| compound | symmetry | method | ħω of the lowest plasmon [eV] |
|---|---|---|---|
| Y2ScZnO | P42nm | ML-r2SCAN | 10.1 |
| hexagonal ErAgSn | #186 | ML-r2SCAN | 12.9 |
| La3NiIn3Ge2 | P-62m | ML-r2SCAN | 12.9 |
| cubic Y3ScTa2Al6 | #215 | ML-r2SCAN | 15.2 |